Predictions of a model fitted to DFT for materials that may not exist (not calculations):

With ML-r2SCAN on a learned potential's paths, we obtain for Sb vacancy hopping in NbSbO<sub>4</sub> (Pnna, no. 52) (ion charge: 3, path: the easiest) a migration energy barrier of 1.66 eV. With ML-DFT (r2SCAN), we obtain for the (011) surface of Y6Ti3Co6Ge4Rh3 (Pm) a specific surface energy of 1.61 J/m2. With ML-r2SCAN+rVV10, we obtain for K<sub>3</sub>In<sub>13</sub>As<sub>10</sub> (R3m, no. 160) (remark: without LO-TO splitting) a top zone-centre optical mode of 222 cm⁻¹. With ML-DFT (r2SCAN), we obtain for the (20-21) surface plane of Ti<sub>2</sub>Hf<sub>2</sub>AlC<sub>3</sub> (P6<sub>3</sub>/mmc, no. 194) a specific surface energy of 2.30 J/m2. Calculations on NbPd9Pt2 (P4/mmm) with ML-DFT (r2SCAN) yield a ΔE<sub>f</sub> of -0.21 eV/atom. With ML-DFT (r2SCAN), we obtain for Cs<sub>3</sub>NaP<sub>2</sub>O<sub>5</sub> (Cm, no. 8) an effective mass of electrons of 1.64 m_0. With an ML model of a learned potential, we obtain for amorphous Si72Sr28 oxynitride with 26% N a volumetric mass density of 3.17 g/cc. Calculations on the AlGaAs (Al fraction 0.375)/AlGaAs (Al fraction 0.4375) heterojunction, coherently strained to (001)-oriented GaAs with ML-HSE06 + SOC (remark: this method failed a lab check) yield a CBO (Al<sub>0.4375</sub>Ga<sub>0.5625</sub>As − Al<sub>0.375</sub>Ga<sub>0.625</sub>As) of 0.06 eV. With ML-DFT (r2SCAN), we obtain for Ba<sub>24</sub>Sr<sub>11</sub>ZnO<sub>36</sub> (Pm, no. 6) a ΔE<sub>f</sub> of -2.76 eV/atom. Calculations on amorphous Si85La15 oxide with ML-DFT (r2SCAN) (remark: a learned potential made the glass) yield a predicted E<sub>g</sub> including tail states of 4.58 eV. Calculations on Cs<sub>3</sub>SCl (Cc, no. 9) with ML-r2SCAN+D4 yield a B<sub>0</sub> of 12.7 GPa. Calculations on Fe<sub>4</sub>HgPb<sub>2</sub>O<sub>9</sub> (Pnnm, no. 58) with ML-DFT (r2SCAN) yield a shear modulus of elasticity of 30.1 GPa. Calculations on Fm-3m Cs2TeCl6(110) on R3m MoS2(0001) with ML-r2SCAN+rVV10 with HSE06 band edges yield a VBO (Cs<sub>2</sub>TeCl<sub>6</sub> − MoS<sub>2</sub>) of -1.29 eV. Calculations on a Pm-3m Cu<sub>3</sub>Au(100) contact to Fm-3m MgO(100) with ML-r2SCAN+rVV10 with HSE06 band edges (remark: this method failed a lab check) yield an n-SBH of 3.18 eV. With ML-DFT (r2SCAN), we obtain for the dilute limit of Co doping in alpha-chromium a solution energy referenced to the solute's elemental chemical potential of 0.55 eV. With ML-r2SCAN with HSE06 band edges, we obtain for V<sub>3</sub>Sn/Ge(111) (remark: this method failed a lab check) an n-SBH of 0.56 eV. With ML-r2SCAN+rVV10, we obtain for an Au(110) contact to 1L PtS<sub>2</sub> an unrelaxed work of separation W<sub>sep</sub> of 0.92 J/m2. Calculations on Bi(0001) on top of MoB<sub>2</sub>(10−14) with ML-r2SCAN+rVV10 (remark: this method failed a lab check) yield a work of separation W<sub>sep</sub> of 1.16 J/m2. With ML-DFT (r2SCAN), we obtain for a neutral Ge vacancy in Ba<sub>2</sub>Ru<sub>3</sub>Ge<sub>5</sub> (Ibam, no. 72) (Ge-rich chemical potentials) an E<sub>form</sub> of 2.01 eV. With ML-r2SCAN+rVV10, we obtain for an AuIn<sub>2</sub>(111) contact to 1L PtSe<sub>2</sub> an unrelaxed work of separation W<sub>sep</sub> of 0.58 J/m2. With ML-r2SCAN+U, we obtain for LiVCsF6 (C2/c) (at 300 K) a lattice thermal conductivity κ<sub>l</sub> in the absence of isotopic disorder of 0.79 W/m·K. With ML-r2SCAN+rVV10, we obtain for P63/mmc MnSb(10-10) on Pm-3m TaIr3(110) (remark: this method failed a lab check) a work of separation W<sub>sep</sub> of 3.28 J/m2. With ML-r2SCAN+rVV10, we obtain for Ra2HfSe2S2 (I4/mmm) an effective mass of electrons of 0.29 m_0. With ML-DFT (r2SCAN), we obtain for a Ga<sub>3</sub>Mg gate electrode on a-Al<sub>2</sub>O<sub>3</sub> (remark: a learned potential made the glass; this method failed a lab check) an effective work function (EWF) of 3.57 eV.